README: all listed values are machine-learned estimates of what the stated method would give and should not be cited as calculations or measurements. Some random noise has been added.

Our ML-predicted HSE06 estimate of the complex binding energy (sum of the two neutral formation energies minus that of the neutral pair) for Br on the N sublattice and Ge occupying one Si site side by side in β-Si3N4 is 1.55 eV.
When substitutional N on the Si site at the Si(001) face beneath a layer of HfMo2 (remark: an idealized interface) is treated with ML-predicted r2SCAN, the interface segregation energy (lowest-energy interface site minus semiconductor bulk site) is -3.4 eV.
Within ML-predicted r2SCAN, the interface segregation energy (lowest-energy interface site minus semiconductor bulk site) for interstitial Ru at the buried interface of TaSi2 (CrSi2 type)-covered Ge(110) (remark: an idealized interface) comes to -3.45 eV.
Within ML-predicted HSE06, the trapping energy (energy released when the neutral cluster binds one more neutral interstitial) for a vacancy with four Sn on neighbouring lattice sites in silicon after capturing Ta at an interstitial site comes to about 1.4 eV.
We consider the Mo(110)/AlPO4(10-12) (berlinite structure) junction incorporating 0.44 ML of Mn (remark: not checked against measurements), for which the ML-predicted r2SCAN relaxed film-substrate work of separation is 1.1 J/m2.
Here the incremental interstitial binding energy for Cl at an interstitial site held at a vacant site bordered by three In in substitutional positions in Ge (remark: all defects neutral) is given by ML-predicted HSE06 as 3.4 eV.
In the ML-predicted HSE06 description of a single Cl atom replacing S next to the Cu adatom in monolayer WS2, the pair binding energy (neutral charge states, negative if unbound) is 1.7 eV.
According to ML-predicted r2SCAN, the segregation energy (minimum dopant energy over interface sites minus its energy within the semiconductor) for a substitutional Zn atom at an interface site in the V5Si3/SiGe(110) stack (remark: an idealized interface) equals -1.7 eV.
Result for the defect in silicon made by adding an extra Au atom between lattice sites to a dopant-vacancy complex of composition CV, ML-predicted HSE06 level, attachment energy (one extra neutral interstitial joining a neutral cluster, positive if bound): about 5.3 eV.
In the ML-predicted r2SCAN+rVV10 description of a layer of Ag(111) on a substrate of SrO(001) (rock salt structure) with Cl impurities at 8.3e14 cm⁻² sandwiched between them (remark: this method failed a lab check: a work of adhesion's change between two substrates), the relaxed separation energy per unit area is 1.0 J/m².
Result for the Au interstitial paired with a single Zn atom replacing Si at nearest-neighbour distance in ZrSiO4 (I41/amd) (remark: all defects neutral), ML-predicted HSE06 level, pairwise binding energy: 3.7 eV.
In the ML-predicted r2SCAN+rVV10 description of the Au(001)/IrO2(110) (rutile structure) boundary decorated with Mn at a dose of 5.0e14 cm^-2 (remark: this method has passed no lab check, and failed one on pairs that react), the interfacial work of separation is 2.2 J/m2.
This section concerns the Cu(111)-on-orthorhombic perovskite-type LaScO3(100) interface carrying 1/3 ML of H (remark: this method failed a lab check: a work of adhesion's change between two substrates), whose relaxed interfacial work of separation in ML-predicted r2SCAN+rVV10 is about 1.15 J/m2.
[ML-predicted HSE06] The defect-defect binding energy for a pair of adjacent defects in zinc-blende BAs comprising a single Ti interstitial and substitutional Si on the As site (remark: all defects neutral) is 2.4 eV.
ML-predicted HSE06 predicts the pair binding strength (energy by which the neutral pair lies below its separate neutral constituents) for interstitial Ti next to a single Mo interstitial in monoclinic HfO2 to be 0.5 eV.
Property: interstitial-to-cluster binding energy; system: the defect in silicon made by adding one Cr atom in an interstitial position to a vacancy decorated with three Sn on adjacent substitutional sites (remark: all defects neutral); ML-predicted HSE06 value: about 2.3 eV.
Applied to the complex formed when an interstitial Zr atom joins the dopant-decorated vacancy InV in silicon, ML-predicted HSE06 gives the incremental binding energy (separate cluster and interstitial minus the combined complex, all neutral) as 2.7 eV.
The short answer is that the ML-predicted r2SCAN interfacial segregation energy (energy at the preferred interface site, taking the semiconductor interior as zero) for P on a host lattice site at an interface site in the PdGa/Si(111) stack (remark: an idealized interface) is about -0.73 eV.
